Formula; Symmetry; System; Theory; Remark; Result
pyrochlore gadolinium titanate (100)/rutile iridium oxide (100) stack; -; -; ML-r²SCAN+rVV10; this method failed a lab check; work of separation W_sep 1.76 J/m2
LiPr₂NCl₂F₂; P1̄; -; ML-r2SCAN; -; hole eff. mass 3.9 m0
UGeTe₄; Cmc2₁; -; ML-r²SCAN+rVV10; -; CBM effective mass 5.3 m0
trigonal hafnium disulfide (0001)/monoclinic arsenic triselenide (010) stack; -; -; ML-r²SCAN+rVV10; this method failed a lab check; work of separation W_sep 0.24 J/m2
Ta17Nb3Zn6Ge2; Amm2; -; ML-r2SCAN; -; shear modulus of elasticity 86 GPa
ZnN4; Pnma; Zn migration by the interstitial mechanism, path: the easiest; ML-HSE06 on a learned potential's paths; -; diffusion energy barrier 0.46 eV
NaAsF₆; Fm3̄m; -; ML-r²SCAN+rVV10; -; B_0 27.2 GPa
Ga₇AlP₈; F4̄3m; Ho-for-Al substitution, optimal growth conditions for forming the defect; ML-r²SCAN with HSE06 band edges; further charges may be stable; defect formation energy at mid-gap 2.20 eV
YScO3/NaNbO3 on YAl0.25Lu0.75O3(001); -; -; an ML model of a dielectric-dependent hybrid + SOC; this method failed a lab check; valence band offset of YScO₃ with respect to NaNbO₃ -0.10 eV
NiPtP; Pmn21; (010) surface; ML-PBEsol; -; workfunction 5.21 eV
tetragonal Nb₃Si₂(100) contact on cubic strontium telluride (100); -; -; ML-r²SCAN+rVV10 with HSE06 band edges; this method failed a lab check; barrier height Φ_Bn 0.39 eV
Cr₂GaN; Cmcm; -; ML-r2SCAN; -; electrical resistivity at 300 K 65 μΩ cm
C2/m Ta2Te3(20-1) on Im-3m Li(110); -; -; ML-r²SCAN+rVV10; this method failed a lab check; work of separation W_sep 1.14 J/m2
AgZn₁₆Sn₁₅Ge₂₄S₈; P1; -; ML-r2SCAN; -; B_0 61 GPa
BaAu₂SnBi; I4̄m2; -; ML-r²SCAN+rVV10; -; formation energy -0.55 eV per atom
Sc₅Al₅N₆O₄(112) surface; I4̄; -; ML-r2SCAN; -; γ_surf 1.52 J/m2